## K₃EuZnNiF₁₂ (Pmn2₁)
ML-HSE results
estimated E_g: 2.44 eV

## InSn₂Se₄ (I4̄2d)
ML-HSE results
estimated E_g: 0.00 eV

## MnY₂VO₇ (R3̄)
ML-HSE results
estimated E_g: 1.77 eV

## NaGeGa₂ (R3̄)
ML-HSE results
estimated E_g: 0.28 eV

## Tl5CaTiVS8 (P2)
ML-GW (G0W0@r²SCAN) results
estimated E_g: 2.66 eV

## In2GaAsTe5 (Cmc21)
ML-HSE results
estimated E_g: 0.79 eV

## BaZn₁₅W₂Cl₆O₄₃ (P312)
ML-HSE results
estimated E_g: 4.16 eV

## Cs2SnC2 (P-3m1)
ML-GW (G0W0@r²SCAN) results
estimated E_g: 1.74 eV

## BaSr₃HfSnSe₇S (C2/m)
ML-HSE results
estimated E_g: 0.99 eV

## HgK₂Cl₂ (C2/c)
ML-HSE results
estimated E_g: 3.01 eV

## PtAu2Sn2Ni2 (C2/m)
ML-HSE results
estimated E_g: 0.00 eV

## Zr₂NiIrBi₂ (I4̄2d)
ML-HSE results
estimated E_g: 0.00 eV